Estimated by a model fitted to DFT

ML-estimated r2SCAN+rVV10 gives YSb (100) covered by Pd (100) a work of separation of 2.9 J/m². ML-estimated r2SCAN+rVV10 predicts that Fd-3m Ti2C(111) on Pm-3m LaB6(111) has a work of separation of 4.2 J/m². ML-estimated r2SCAN+rVV10 gives Ta2Si (101) covered by Hf5Al3N (10-11) a work of separation of 4.1 J/m². ML-estimated r2SCAN+rVV10 predicts that C2/m Ta2Te3(20-1) on Pm-3n Nb3Te(100) has a work of separation of 1.6 J/m².